Approximate values from a learned model for materials that may not exist

CoMnTe$_4$ (2L) by ML-r²SCAN+rVV10 (remark: this method failed a lab check) => work of adhesion 0.51 J/m²
AgInTeSe in I212121, interstitial S by an ML model of the study of a defect (r²SCAN+rVV10, against HSE06's band edges) (remark: further charges may be stable) => defect formation energy for a midgap Fermi level, minimized over the allowed atomic chemical potentials 1.5 eV
potassium(110)/litharge-structured tin monoxide (001) stack by ML-r²SCAN+rVV10 (remark: this method failed a lab check) => interfacial work of separation 0.2 J/m²
amorphous Sb12Si12Se58Te18 by an ML model of a learned potential => volumetric mass density 4.4 g cm⁻³